Formula & Symmetry & Theory & Rigidity modulus [GPa] \\
\hline
LaInScN3 & Cc & ML-r2SCAN & 39 \\
monoclinic AuSbSnTe$_{3}$ & P2$_{1}$/m, No. 11 & ML-r2SCAN & 14 \\
rhombohedral Pd$_{6}$ScSi$_{4}$ & R$\bar{3}$m, No. 166 & ML-r2SCAN & 47 \\
monoclinic CdK$_{3}$Tb$_{3}$Te$_{9}$Zn$_{2}$ & P2$_{1}$, No. 4 & ML-r²SCAN+rVV10 & 15 \\